Task: estimate the ML-r2SCAN+rVV10 result for amorphous silicon tantalum oxynitride (Ta/(Si+Ta) = 0.14, N/(N+O) = 0.28) (remark: a learned potential made the glass).
Answer: ΔE_form -2.34 eV/atom

Task: estimate the ML-r2SCAN with hybrid band edges result for the Hf0.2Ge0.8O2/GaN insulator-semiconductor interface (remark: a learned potential made the glass; this method failed a lab check).
Answer: ΔE_c (Ge0.8Hf0.2O2 relative to GaN) 1.23 eV

Q: What does ML-r2SCAN+rVV10 give for amorphous Zr0.5Sc0.36Ta0.14O1.89 (remark: a learned potential made the glass)?
A: The ΔE_form is -3.62 eV/atom.

Q: What does ML-r2SCAN+rVV10 give for AlInP2(001) (P-4m2) [zincblende (100)] grown on Ga2O3(100) (C2/m) (remark: this method failed a lab check)?
A: The W_sep is 0.66 J/m^2.